At the ML-HSE06+SOC level, the junction between indium arsenide and In0.75Al0.25As0.75Sb0.25 on GaAs0.1875Sb0.8125(001) (remark: this method failed a lab check) shows a valence band discontinuity ΔEv (positive if higher in InAs) of -0.14 eV.

At the ML-HSE06+SOC level, the junction between Si0.1875Ge0.75Sn0.0625 and aluminum arsenide on AlP(001) (remark: this method failed a lab check) shows a valence band discontinuity ΔEv (positive if higher in Si0.1875Ge0.75Sn0.0625) of 1.26 eV.

According to ML-HSE06+SOC, the junction between gallium arsenide and AlxGa1−xAs (x = 0.6875) on In0.625Al0.375P(110) (remark: this method failed a lab check) has a valence band discontinuity ΔEv (positive if higher in GaAs) of 0.40 eV.

According to ML-HSE06+SOC, the junction between Hg0.1875Zn0.25Cd0.4375Mg0.125Te and HgxCd1−xTe (x = 0.5625) on CdTe(110) (remark: this method failed a lab check) has a valence band discontinuity ΔEv (positive if higher in Hg0.1875Zn0.25Cd0.4375Mg0.125Te) of -0.23 eV.

According to ML-HSE06+SOC, In0.6875Al0.3125P/Si0.4375Ge0.5625 on InP(001) (remark: this method failed a lab check) has a valence band discontinuity ΔEv (positive if higher in In0.6875Al0.3125P) of -0.84 eV.

At the ML-HSE06+SOC level, AlAs/In0.375Al0.125Ga0.5As on GaAs(001) (remark: this method failed a lab check) shows a valence band discontinuity ΔEv (positive if higher in AlAs) of -0.65 eV.

At the ML-HSE06+SOC level, the junction between Si1−xSnx (x = 0.03125) and Si0.6875Ge0.21875Sn0.09375 on Si0.75Ge0.25(001) (remark: this method failed a lab check) shows a valence band discontinuity ΔEv (positive if higher in Si0.96875Sn0.03125) of -0.41 eV.

At the ML-HSE06+SOC level, the junction between InxAl1−xSb (x = 0.0625) and Zn0.0625Cd0.3125Mg0.625Se on InP(001) (remark: this method failed a lab check) shows a valence band discontinuity ΔEv (positive if higher in In0.0625Al0.9375Sb) of 2.00 eV.

According to ML-HSE06+SOC, the junction between MgSe1−xTex (x = 0.9375) and CdxMg1−xTe (x = 0.25) on In0.875Ga0.125Sb(001) (remark: this method failed a lab check) has a valence band discontinuity ΔEv (positive if higher in MgSe0.0625Te0.9375) of -0.19 eV.

At the ML-HSE06+SOC level, GaAs/Si0.34375Ge0.625Sn0.03125 on Si0.5Ge0.5(001) (remark: this method failed a lab check) shows a valence band discontinuity ΔEv (positive if higher in GaAs) of -0.29 eV.

According to ML-HSE06+SOC, the junction between indium arsenide and In0.4375Al0.5625As0.1875Sb0.8125 on AlAs0.375Sb0.625(001) (remark: this method failed a lab check) has a valence band discontinuity ΔEv (positive if higher in InAs) of -0.46 eV.

At the ML-HSE06+SOC level, the junction between In0.3125Ga0.6875As0.3125Sb0.6875 and InAs1−xSbx (x = 0.0625) on InAs0.8125Sb0.1875(001) (remark: this method failed a lab check) shows a valence band discontinuity ΔEv (positive if higher in In0.3125Ga0.6875As0.3125Sb0.6875) of 0.40 eV.

According to ML-HSE06+SOC, the junction between In0.0625Al0.9375As0.375P0.625 and aluminum arsenide on Ge(110) (remark: this method failed a lab check) has a valence band discontinuity ΔEv (positive if higher in In0.0625Al0.9375As0.375P0.625) of -0.18 eV.

At the ML-HSE06+SOC level, the junction between Al0.125Ga0.875As0.625Sb0.375 and indium phosphide on InP(001) (remark: this method failed a lab check) shows a valence band discontinuity ΔEv (positive if higher in Al0.125Ga0.875As0.625Sb0.375) of 0.74 eV.

At the ML-HSE06+SOC level, In0.3125Ga0.6875As/In0.375Al0.5625Ga0.0625As on InAs(001) (remark: this method failed a lab check) shows a valence band discontinuity ΔEv (positive if higher in In0.3125Ga0.6875As) of 0.32 eV.

At the ML-HSE06+SOC level, the junction between In0.375Ga0.625As0.375Sb0.625 and GaP1−xSbx (x = 0.9375) on InP(001) (remark: this method failed a lab check) shows a valence band discontinuity ΔEv (positive if higher in In0.375Ga0.625As0.375Sb0.625) of -0.11 eV.

According to ML-HSE06+SOC, the junction between InxAl1−xAs (x = 0.8125) and In0.5Ga0.5As0.625Sb0.375 on InP(001) (remark: this method failed a lab check) has a valence band discontinuity ΔEv (positive if higher in In0.8125Al0.1875As) of -0.49 eV.

At the ML-HSE06+SOC level, In0.375Al0.625As/In0.25Al0.75As0.75Sb0.25 on InP0.5625Sb0.4375(110) (remark: this method failed a lab check) shows a valence band discontinuity ΔEv (positive if higher in In0.375Al0.625As) of -0.15 eV.

According to ML-HSE06+SOC, the junction between InxGa1−xAs (x = 0.375) and Al0.3125Ga0.6875As0.4375Sb0.5625 on InP(001) (remark: this method failed a lab check) has a valence band discontinuity ΔEv (positive if higher in In0.375Ga0.625As) of -0.26 eV.

At the ML-HSE06+SOC level, the junction between Zn0.875Mg0.125Se0.625Te0.375 and GaAs1−xSbx (x = 0.6875) on InP(001) (remark: this method failed a lab check) shows a valence band discontinuity ΔEv (positive if higher in Zn0.875Mg0.125Se0.625Te0.375) of -1.11 eV.

At the ML-HSE06+SOC level, the junction between aluminum arsenide and In0.375Al0.3125Ga0.3125As on AlAs0.25Sb0.75(001) (remark: this method failed a lab check) shows a valence band discontinuity ΔEv (positive if higher in AlAs) of -0.25 eV.

According to ML-HSE06+SOC, the junction between aluminum arsenide and Si1−xGex (x = 0.03125) on AlAs0.875Sb0.125(110) (remark: this method failed a lab check) has a valence band discontinuity ΔEv (positive if higher in AlAs) of -0.54 eV.

According to ML-HSE06+SOC, the junction between In0.1875Al0.0625Ga0.75As and aluminum antimonide on InAs(001) (remark: this method failed a lab check) has a valence band discontinuity ΔEv (positive if higher in In0.1875Al0.0625Ga0.75As) of 0.02 eV.

According to ML-HSE06+SOC, In0.6875Al0.3125P/AlAs0.875P0.125 on GaAs(001) (remark: this method failed a lab check) has a valence band discontinuity ΔEv (positive if higher in In0.6875Al0.3125P) of 0.04 eV.

At the ML-HSE06+SOC level, the junction between Si1−xGex (x = 0.90625) and Si1−xGex (x = 0.4375) on Si(001) (remark: this method failed a lab check) shows a valence band discontinuity ΔEv (positive if higher in Si0.09375Ge0.90625) of 0.50 eV.

According to ML-HSE06+SOC, the junction between AlxGa1−xAs (x = 0.4375) and In0.5Al0.125Ga0.375As0.8125P0.1875 on GaAs(001) (remark: this method failed a lab check) has a valence band discontinuity ΔEv (positive if higher in Al0.4375Ga0.5625As) of -0.25 eV.

According to ML-HSE06+SOC, the junction between GaP1−xSbx (x = 0.875) and In0.6875Al0.0625Ga0.25As0.75Sb0.25 on GaSb(001) (remark: this method failed a lab check) has a valence band discontinuity ΔEv (positive if higher in GaP0.125Sb0.875) of 0.33 eV.

At the ML-HSE06+SOC level, InAs0.875Sb0.125/Ni on In0.3125Al0.25Ga0.4375As(110) (remark: this method failed a lab check) shows a valence band discontinuity ΔEv (positive if higher in InAs0.875Sb0.125) of 0.81 eV.

At the ML-HSE06+SOC level, the junction between indium nitride and AlxGa1−xN (x = 0.875) on GaN(0001) (remark: this method failed a lab check) shows a valence band discontinuity ΔEv (positive if higher in InN) of 1.29 eV.

According to ML-HSE06+SOC, In0.75Ga0.25As0.4375P0.5625/In0.125Al0.5625Ga0.3125As0.5P0.5 on In0.875Al0.125As(001) (remark: this method failed a lab check) has a valence band discontinuity ΔEv (positive if higher in In0.75Ga0.25As0.4375P0.5625) of 0.03 eV.

According to ML-HSE06+SOC, the junction between HgxCd1−xTe (x = 0.3125) and HgxMg1−xTe (x = 0.5625) on MgTe(001) (remark: this method failed a lab check) has a valence band discontinuity ΔEv (positive if higher in Hg0.3125Cd0.6875Te) of 0.17 eV.

According to ML-HSE06+SOC, GaAs/Al0.75Ga0.25Sb on Al0.1875Ga0.8125As(001) (remark: this method failed a lab check) has a valence band discontinuity ΔEv (positive if higher in GaAs) of -0.82 eV.